Machine-learning estimates, not calculations

{"compound": "RuO2(110) with a Hf(0001) overlayer", "method": "ML-predicted r²SCAN+rVV10", "remark": "this method has passed no lab check, and failed one on pairs that react", "work of separation [J/m²]": 5.72}
{"compound": "rutile IrO2(101)/cubic NaF(100)", "method": "ML-predicted r²SCAN+rVV10", "remark": "this method failed a lab check: work of separation", "work of separation [J/m²]": 0.49}
{"compound": "bcc Li(100)/cubic Fe(110)", "method": "ML-predicted r²SCAN+rVV10", "work of separation [J/m²]": 2.5}
{"compound": "rhombohedral Sb(0001)/monoclinic ScAl3N4(010) [wurtzite (11-20)]", "method": "ML-predicted r²SCAN+rVV10", "remark": "this method failed a lab check: work of separation", "work of separation [J/m²]": 0.52}
{"compound": "tetragonal ZnF2(100)/orthorhombic RuGa2(111)", "method": "ML-predicted r²SCAN+rVV10", "work of separation [J/m²]": 0.71}
{"compound": "Fm-3m ThGe(100) on F-43m InP(100)", "method": "ML-predicted r²SCAN+rVV10", "remark": "this method failed a lab check: work of separation", "work of separation [J/m²]": 1.64}
{"compound": "Cmcm ZrSi(010) on R-3m Ti5Al2C3(0001)", "method": "ML-predicted r²SCAN+rVV10", "work of separation [J/m²]": 4.33}
{"compound": "Im-3m Ta(111) on P6/mmm ThNi2(0001)", "method": "ML-predicted r²SCAN+rVV10", "work of separation [J/m²]": 4.54}
{"compound": "cubic V3Ge(110)/hexagonal Ta2GaC(0001)", "method": "ML-predicted r²SCAN+rVV10", "work of separation [J/m²]": 5.02}
{"compound": "Cmcm LaRh(001) on P63/mmc CaIn2P2(0001)", "method": "ML-predicted r²SCAN+rVV10", "remark": "this method failed a lab check: work of separation", "work of separation [J/m²]": 2.21}
{"compound": "Cu(001) on Mo2C(110) (ζ-Fe2N structure)", "method": "ML-predicted r²SCAN+rVV10", "remark": "this method has passed no lab check, and failed one on pairs that react", "work of separation [J/m²]": 3.4}
{"compound": "orthorhombic NbB(111)/tetragonal Ba2SnO4(001)", "method": "ML-predicted r²SCAN+rVV10", "remark": "this method failed a lab check: work of separation", "work of separation [J/m²]": 0.99}
{"compound": "tetragonal WSi2(001)/trirutile MgSb2O6(001)", "method": "ML-predicted r²SCAN+rVV10", "remark": "this method failed a lab check: work of separation", "work of separation [J/m²]": 3.9}
{"compound": "Fm-3m Pd(111) on Pm-3m LuPd(110)", "method": "ML-predicted r²SCAN+rVV10", "work of separation [J/m²]": 4.33}
{"compound": "TaB(111) with a Sc(0001) overlayer", "method": "ML-predicted r²SCAN+rVV10", "remark": "this method has passed no lab check, and failed one on pairs that react", "work of separation [J/m²]": 4.12}
{"compound": "hexagonal Ti2AlC(0001)/tetragonal ZrO2(001)", "method": "ML-predicted r²SCAN+rVV10", "remark": "this method failed a lab check: work of separation", "work of separation [J/m²]": 3.34}